Approximate values: calculated results with some random noise added.

We report the approximate r2SCAN segregation energy relative to bulk silicon for Ge in place of Si at the interface of GaP on Si(001) (1.69×10¹⁴ per cm²) as about -0.07 eV.
System: sulfur occupying the nitrogen site at the boundary between the Al0.25Ga0.75N layer and the underlying GaN(0001) (at a coverage of 2.85 × 10¹⁴ atoms cm⁻²); functional: approximate HSE06; interfacial segregation energy relative to bulk Al0.25Ga0.75N: about -0.1 eV.
Estimated interfacial segregation energy relative to bulk In0.25Ga0.75As for the copper interstitial at the interface between In0.25Ga0.75As and the GaAs(001) substrate (at a coverage of 1.56 × 10¹⁴ atoms cm⁻²) (approximate r2SCAN): about 0.1 eV.
For the copper interstitial at the interface between In0.5Al0.5P and the In0.5Ga0.5P(001) substrate (at a coverage of 1.55 × 10¹⁴ atoms cm⁻²), the interfacial segregation energy relative to bulk In0.5Ga0.5P at the approximate r2SCAN level of theory is about -0.16 eV.
The segregation energy relative to bulk silicon obtained with approximate r2SCAN for F_i at the Ge/Si(110) heterointerface (at a coverage of 1.59 × 10¹⁴ atoms cm⁻²) is about 0.07 eV.
For B_Ga or B_In at the In0.25Ga0.75N/GaN(0001) interface (at a coverage of 2.85 × 10¹⁴ atoms cm⁻²), the approximate r2SCAN interfacial segregation energy relative to bulk In0.25Ga0.75N is -0.04 eV.
Using approximate r2SCAN, we find that the interfacial segregation energy relative to bulk GaN for arsenic occupying the nitrogen site at the boundary between the Al0.25Ga0.75N layer and the underlying GaN(0001) (at a coverage of 0.71 × 10¹⁴ atoms cm⁻²) is about 0.0 eV.
Result for B_Al, B_Ga or B_In at the In0.5Al0.5As/In0.5Ga0.5As(001) interface (at a coverage of 1.44 × 10¹⁴ atoms cm⁻²), approximate r2SCAN level, interfacial segregation energy relative to bulk In0.5Ga0.5As: 0.01 eV.
In approximate r2SCAN, the interfacial segregation energy relative to bulk Si0.5Ge0.5 associated with the Si0.5Ge0.5/Si(110) heterojunction with Pb on an interfacial Ge or Si site (at a coverage of 1.19 × 10¹⁴ atoms cm⁻²) (remark: the alloy is an ordered stand-in) is about 0.00 eV.
Going by approximate r2SCAN, the interfacial segregation energy relative to bulk Si0.75Ge0.25 for Be in place of Ge or Si at the interface of Si0.75Ge0.25 on Si(001) (1.69×10¹⁴ per cm²) (remark: the alloy is an ordered stand-in) should be 0.09 eV.
Based on approximate HSE06, the segregation energy relative to bulk germanium for Zn in place of Ge or Si at the interface of Si0.5Ge0.5 on Ge(001) (1.55×10¹⁴ per cm²) (remark: the alloy is an ordered stand-in) is estimated at 0.1 eV.
In this work, the interfacial segregation energy relative to bulk InP for S in place of As or P at the interface of In0.5Al0.5As on InP(001) (1.43×10¹⁴ per cm²) at the approximate HSE06 level is 0.02 eV.
The table lists the approximate r2SCAN interfacial segregation energy relative to bulk Si0.5Ge0.5 for the Si0.5Ge0.5/Si(001) heterojunction with Al on an interfacial Ge or Si site (at a coverage of 1.69 × 10¹⁴ atoms cm⁻²) (remark: the alloy is an ordered stand-in) as about 0.04 eV.
